| crystal | space group | method | formation energy [eV/atom] |
|---|---|---|---|
| MgHgSn2As4 | I-4 | ML-r2SCAN+rVV10 | -0.21 |
| TaZn2N3 | Imm2 | ML-r2SCANh | -0.69 |